{"compound": "cubic La7Y", "space_group": "#225", "method": "ML-r²SCAN", "plasma frequency [eV]": 3.17}
{"compound": "monoclinic YPd3", "space_group": "#15", "method": "ML-r²SCAN", "plasma frequency [eV]": 3.96}
{"compound": "CaMg9Ag3", "space_group": "R-3m", "method": "ML-r²SCAN", "plasma frequency [eV]": 4.91}
{"compound": "cubic Sr2TaNbO6", "space_group": "#225", "method": "ML-r²SCAN+rVV10, from the Fermi surface", "mean plasma frequency [eV]": 4.64}
{"compound": "hexagonal TiNi2Bi", "space_group": "#191", "method": "ML-r²SCAN", "plasma frequency [eV]": 3.73}
{"compound": "Fe3InN", "space_group": "Pm-3m", "method": "ML-r²SCAN+rVV10, from the Fermi surface", "mean plasma frequency [eV]": 2.84}
{"compound": "tetragonal La3Pd2", "space_group": "#127", "method": "ML-r²SCAN", "plasma frequency [eV]": 2.57}
{"compound": "trigonal Ce3In4Si6", "space_group": "#164", "method": "ML-r²SCAN", "plasma frequency [eV]": 2.40}
{"compound": "monoclinic La4Bi2N2Se", "space_group": "#12", "method": "ML-r²SCAN+rVV10", "plasma frequency [eV]": 1.73}
{"compound": "orthorhombic Ni6Cu5Si", "space_group": "#65", "method": "ML-r²SCAN, from the Fermi surface", "mean plasma frequency [eV]": 4.78}
{"compound": "BaSrCu2", "space_group": "Pmmn", "method": "ML-r²SCAN", "plasma frequency [eV]": 2.97}
{"compound": "CaB2", "space_group": "I4/mmm", "method": "ML-r²SCAN", "plasma frequency [eV]": 4.19}
{"compound": "hexagonal KAuP", "space_group": "#187", "method": "ML-r²SCAN", "plasma frequency [eV]": 4.86}
{"compound": "monoclinic Sr2Ag3Zn2", "space_group": "#12", "method": "ML-r²SCAN", "plasma frequency [eV]": 4.50}
{"compound": "Hf4NiAs", "space_group": "I422", "method": "ML-r²SCAN", "plasma frequency [eV]": 2.83}
{"compound": "monoclinic Zn6Ga9Si6Pd20Au4", "space_group": "#14", "method": "ML-r²SCAN", "plasma frequency [eV]": 3.85}